Estimated by a model fitted to DFT

We ran ML-estimated r2SCAN+rVV10 on Cmcm Zr3AlN(010)/R-3m Ba3V2O8(01-15) (remark: this method failed a lab check: work of separation) and found that its interface separation energy is 1.81 J m-2.
We ran ML-estimated r2SCAN+rVV10 on V(110) on ScPO4(100) (zircon structure) (remark: this method failed a lab check: a work of adhesion's change between two substrates) and found that its work of interfacial separation per unit area is 1.31 J m-2.
We ran ML-estimated r2SCAN+rVV10 on C2/c Pd5B2(100) on Fd-3m YPt2(110) and found that its interface separation energy is 3.15 J m-2.
When P6422 TaSi2(0001)/P63/mmc Be(0001) is calculated with ML-estimated r2SCAN+rVV10, the interface separation energy is 3.07 J m-2.